These notes report only estimates from a machine-learned model of what the named methods would give, not calculations or measurements. Some random noise has been added.

Q: What is the surrogate r²SCAN+rVV10 relaxed separation work (lower of the values for leaving the impurity on the film or on the substrate) for the platinum(111)-on-ceria(111) interface carrying 0.15 ML of Cl (remark: this method failed a lab check: a work of adhesion's change between two substrates)? A: 0.27 J/m2.
The complex binding energy (isolated defects minus complex) for neutral defects for the Mo–Sr complex (Mo_Ge–Sr_Ge) in diamond-cubic Ge, according to surrogate HSE06, is about 1.7 eV.
Surrogate r²SCAN+rVV10 predicts the work of separation for indium(101) on zirconium carbide (001) with N impurities at 5.4e14 cm⁻² trapped beneath the film (remark: this method has passed no lab check, and failed one on pairs that react) to be 1.02 J/m2.
For the binding energy of the complex for neutral defects (> 0 is attractive) of N at an interstitial site neighboring Zr at an interstitial site (Nᵢ–Zrᵢ) in zinc-blende SiGe (modeled as an ordered alloy), surrogate HSE06 yields 2.70 eV.
According to surrogate r²SCAN, the work of separation after relaxation for rock salt-type tantalum nitride (001) covered first with 6.6e14 atoms/cm² of O and then with silver(111) (remark: not checked against measurements) equals 0.8 J/m2.
If you need the E_bind (neutral defects, positive = bound) for Ag substituting for Hf adjacent to interstitial B (Ag(Hf)–Bᵢ) in monoclinic HfO₂, surrogate HSE06 gives 6.3 eV.
